Surrogate-model predictions

With surrogate r²SCAN+rVV10, we obtain for LaNi2(100) deposited on LaCu2(10-11) a work of interfacial separation of 2.45 J m⁻². Calculations on Ru(10-10) deposited on CaGeN2(100) with surrogate r²SCAN+rVV10 (remark: this method failed a lab check: work of separation) yield a work of interfacial separation of 3.59 J m⁻². Calculations on TmIn3(110) deposited on Li2Te(110) with surrogate r²SCAN+rVV10 (remark: this method failed a lab check: work of separation) yield a work of interfacial separation of 0.94 J m⁻². With surrogate r²SCAN+rVV10, we obtain for Fe(110) deposited on MoP(10-11) a work of interfacial separation of 4.14 J m⁻². With surrogate r²SCAN+rVV10, we obtain for FeAl6(001) deposited on MgBr2(0001) (remark: this method failed a lab check: work of separation) a work of interfacial separation of 0.25 J m⁻². Calculations on hexagonal ZnS(10-10) [4H polytype] deposited on cubic BN(110) with surrogate r²SCAN+rVV10 yield a work of interfacial separation of 0.47 J m⁻². With surrogate r²SCAN+rVV10, we obtain for ThP(100) deposited on Fe(100) a work of interfacial separation of 3.64 J m⁻². With surrogate r²SCAN+rVV10, we obtain for Rh(111) on TiB(101) (FeB structure) (remark: this method has passed no lab check, and failed one on pairs that react) a work of separation (WoS) of 4.75 J m⁻². With surrogate r²SCAN+rVV10, we obtain for Sr2NBr(0001) deposited on TlBiTe2(0001) a work of interfacial separation of 0.21 J m⁻². Calculations on Ni3P(101) deposited on Bi2Te2S(0001) with surrogate r²SCAN+rVV10 (remark: this method failed a lab check: work of separation) yield a work of interfacial separation of 0.99 J m⁻². With surrogate r²SCAN+rVV10, we obtain for CrB(111) deposited on LuS(100) a work of interfacial separation of 2.35 J m⁻². Calculations on Ag3PO4(110) deposited on K2PdCl4(201) with surrogate r²SCAN+rVV10 yield a work of interfacial separation of 0.46 J m⁻².